Neural-network predictions for known or invented materials.

Sr$_{2}$ZnTeO$_{6}$ [P2$_{1}$/c, no. 14] was studied in ML-HSE06 hybrid DFT, where its predicted bandgap equals 3.54 eV. the junction between Ge and AlAs$_{0.375}$P$_{0.625}$, coherently strained to (110)-oriented Si$_{0.3125}$Ge$_{0.6875}$ was studied in ML-HSE06 with spin–orbit coupling (remark: this method failed a lab check), where its valence band offset of Ge with respect to AlAs$_{0.375}$P$_{0.625}$ equals 1.56 eV. the junction between KTaO$_{3}$ and NaTaO$_{3}$, coherently strained to (001)-oriented AgNbO$_{3}$ was studied in an ML model of a dielectric-dependent hybrid with spin–orbit coupling (remark: this method failed a lab check), where its conduction band offset of NaTaO$_{3}$ with respect to KTaO$_{3}$ equals 0.44 eV. Within an ML model of a dielectric-dependent hybrid with spin–orbit coupling, the junction between Sr$_{0.5}$Pb$_{0.5}$Zr$_{0.25}$Ti$_{0.75}$O$_{3}$ and La$_{0.5}$Bi$_{0.5}$ScO$_{3}$, coherently strained to (001)-oriented NaNbO$_{3}$ (remark: this method failed a lab check) is found to have a conduction band offset of La$_{0.5}$Bi$_{0.5}$ScO$_{3}$ with respect to Sr$_{0.5}$Pb$_{0.5}$Zr$_{0.25}$Ti$_{0.75}$O$_{3}$ of 1.01 eV. Within ML-r2SCAN+rVV10 with HSE06 band edges, O on Te's site in GaTe [R3m] (in the growth that favours it most) (remark: further charges may be stable) is found to have a defect formation energy at mid-gap of 1.33 eV. Within ML-r2SCAN+rVV10 with HSE06 band edges, Sb on Sn's site in Ag2CdSnSeS3 [Cm] (in the growth that favours it most) (remark: further charges may be stable) is found to have a defect formation energy at mid-gap of 0.67 eV. Er$_{5}$Sb$_{2}$ [P$\bar{1}$, no. 2] was studied in ML-PBEsol with spin–orbit coupling, where its resistivity ρ at 300 K equals 139 μΩ-cm. Within ML-r2SCAN+rVV10, bilayer ZrTeSe (remark: this method failed a lab check) is found to have an interfacial work of separation of 0.295 J/m^2.